ML estimates for possibly hypothetical materials (not first-principles results).

[ML-r2SCAN meta-GGA] Ga [P63/mmc], single phosphorus impurity atom: dissolution energy from the elemental solute = 0.64 eV
[ML-r2SCAN meta-GGA] C14 Laves phase YbMg2: predicted band-gap energy = 0.00 eV